Estimates, from a fitted model

Columns: ML-estimated formation enthalpy [eV/atom]; ML-estimated thermal conductivity [W/(m K)]
NaSiNO, -1.97, 7.2
BeWO4 (beryllium tungstate), -2.51, 7.8
La2 S5 (P2_12_12_1), -1.84, 1.58
CsMn2O4, -2.02, 2.35
Bi1 Cs2 F9 Re1, -2.60, 0.54
Al1 Ni9 Y6, -0.46, 6.9
C6 Ge5, 0.17, 365
Gd4In6Hg3S18, -1.16, 0.99
Br1 N9 Ti4 Zr3, -1.70, 4.93
InCl3 (indium(III) chloride), -1.40, 1.69
Ca1 O3 Y1, -3.36, 4.46
Cl1 O4 Pb1 Ta1, -2.05, 1.35
As3 Ce5, -1.25, 1.84
Ba2 Tl1, -0.41, 1.65
Ag3 Bi1 S3, -0.21, 0.284
Nb5S2, -0.68, 5.5
SrTaTlSbF13, -3.00, 0.79
Cd1 Na2 O4 Si1, -2.34, 3.20
RbN (I41/acd), -0.13, 1.52
Ho1 Ta2, -0.03, 11.2
La2Pt, -0.86, 3.70
Ni3 O1, -0.45, 24.2
Ho2CuFe2Se7, -1.08, 1.53
Cl3 Li1, -1.05, 1.31